# ML estimates for possibly hypothetical materials (not calculations)

[ML-r2SCAN meta-GGA] Ba2Ca4Zn3Ge4Bi [P4/mmm, tetragonal]: enthalpy of formation = -0.67 eV atom⁻¹
[ML-r2SCAN meta-GGA] ZrScBi3Se [P2/m]: enthalpy of formation = -0.75 eV atom⁻¹
[ML-r2SCAN meta-GGA] ScWN3 [R-3]: enthalpy of formation = -1.12 eV atom⁻¹
[ML-r2SCAN meta-GGA] SrMo2Si2C [P4/mmm, tetragonal]: enthalpy of formation = -0.29 eV atom⁻¹